crystal	symmetry	system	method	remark	IP [eV]
Na2CaSiS4(110) surface	I-42m	-	ML-r2SCAN+rVV10	-	4.33
ZnSCl2(021) surface	C2	-	ML-r2SCAN+rVV10	-	6.63
ZnPtO2(021) surface	C2/m	-	ML-r²SCAN	-	4.97
Rb2GeS3	P-1	(001) surface	ML-r²SCAN	-	4.94
AgMg4V3O12(110) surface	I-42d	-	ML-r²SCAN	-	6.32
Y3BiS6(0001) surface	R-3	-	ML-r²SCAN	-	5.42
AgMg3AuO5(010) surface	Cm	-	ML-r²SCAN	-	4.90
cadmium pyrovanadate(1-11) surface	P-1	-	ML-r2SCAN+rVV10	-	7.45
Ga4Sb2O9(0001) surface	P321	-	ML-r2SCAN+U	-	5.78
pyrochlore terbium pyrogermanate(210) surface	-	-	ML-r²SCAN	4f levels left out	5.87
Tl2PdB4Se8(011) surface	P-1	-	ML-r2SCAN+rVV10	-	5.20
Si2As2O7(101) surface	C2	-	ML-r²SCAN	-	7.06
LuBi3O6(010) surface	Pc	-	ML-r²SCAN	-	5.11
Y3VO7	C2221	(101) surface	ML-r²SCAN	-	6.21
Li3Sr2NbN4(100) surface	C2/c	-	ML-r2SCAN+rVV10	-	2.83
BiAlS3(11-1) surface	P21/c	-	ML-r2SCAN+rVV10	-	6.03